Neural-network predictions for real and hypothetical materials.

When a (100)-oriented surface of HfTiRh2 (space group #63) is calculated with ML-r²SCAN, the work function φ is 4.2 eV.
We ran ML-r²SCAN on Pt4MgC2As (space group Pnma) and found that its estimated band gap E_g is 0.0 eV.
We ran ML-r2SCAN+rVV10 on amorphous Si70B21P9 oxide (remark: a learned potential made the glass) and found that its mass density is 2.2 g/cm³.
We ran ML-r2SCAN+rVV10 with HSE06 band edges on rhombohedral NiS(02-21)/rhombohedral ScAlCO(10-11) (remark: this method failed a lab check) and found that its n-SBH is 1.0 eV.
When CdInAlO4 (space group P-1) is calculated with ML-r²SCAN (remark: without LO-TO splitting), the maximum zone-center phonon frequency (no LO-TO splitting) is 779 1/cm.
When CaCu2O2 (space group #141) is calculated with ML-r²SCAN, the high-frequency dielectric constant ε_∞ (r2SCAN) is 6.0.
We ran ML-r²SCAN on Y3Nb on amorphous ZrO2 (remark: a learned potential made the glass; this method failed a lab check) and found that its effective gate work function φ_m,eff is 3.6 eV.
We ran ML-r2SCAN+rVV10 on amorphous Zn45Ti32Bi23 oxide (remark: a learned potential made the glass) and found that its mass density is 6.2 g/cm³.
When an AgNb0.5Sb0.5O3/KTa0.75Nb0.25O3 heterostructure (substrate: SrZr0.75Ti0.25O3(001)) is calculated with an ML model of a dielectric-dependent hybrid + SOC (remark: this method failed a lab check), the CBM of KTa0.75Nb0.25O3 relative to AgNb0.5Sb0.5O3 is -0.1 eV.
When 2L-FeOsTe4 is calculated with ML-r2SCAN+rVV10 (remark: this method failed a lab check), the work of adhesion (W_ad) is 0.50 J/m2.
We ran ML-r²SCAN on Y4RuAu (space group C2/c) and found that its Drude plasma frequency is 2.0 eV.
When Zr(0001) on HfSi2(101) (C49 structure) is calculated with ML-r2SCAN+rVV10 (remark: this method failed a lab check), the separation work is 3.9 J/m2.
When Ga2ZrO3 (space group #147) is calculated with ML-HSE06, the shear modulus G is 27 GPa.
We ran ML-r²SCAN on the a-ZrO2/W3Os interface (remark: a learned potential made the glass) and found that its work of separation W_sep without relaxation is 3.2 J/m2.
When a (10-1)-oriented surface of AlMo2N5 (space group #11) is calculated with an ML model of the study of adsorption in HSE06 (starting from r2SCAN+rVV10's structures), the E_ads(O) from HSE06 is 1.2 eV.
We ran ML-r2SCAN+rVV10 on amorphous Si78Zr22 oxynitride with 34% N (remark: a learned potential made the glass) and found that its Young's modulus is 121 GPa.
We ran ML-r2SCAN, quasi-harmonic to first order on LaRuSb (space group #216) and found that its average linear CTE at 300 K (r2SCAN) is 13 ppm/K.
When a (001)-oriented surface of Ge3S2 (space group #139) is calculated with ML-r2SCAN+D4, the E_surf is 0.2 J/m2.
We ran ML-r2SCAN+rVV10 on MgCd3Sb8Si2Br16 (space group #156) and found that its bulk modulus is 17 GPa.
When amorphous Zn84Ba16 oxide is calculated with ML-r²SCAN (remark: a learned potential made the glass), the zero-frequency dielectric constant is 13.
When melt-quenched amorphous AlON (45.6 at.% Al, 26.7 at.% O and 27.8 at.% N) is calculated with ML-r2SCAN+rVV10 (remark: a learned potential made the glass), the ΔE_form is -2.2 eV atom⁻¹.
When a (02-21)-oriented surface of P7O13N3 (space group #160) is calculated with ML-r²SCAN, the E_surf is 1.0 J/m2.
When an AlAs0.625Sb0.375/Al0.6875Ga0.3125Sb heterostructure (substrate: InAs0.625P0.375(001)) is calculated with ML-HSE06 + SOC (remark: this method failed a lab check), the VBM of AlAs0.625Sb0.375 relative to Al0.6875Ga0.3125Sb is -0.5 eV.
We ran ML-r2SCAN+rVV10 on a (10-10)-oriented surface of Se (elemental selenium) (space group #152) and found that its E_surf is 0.2 J/m2.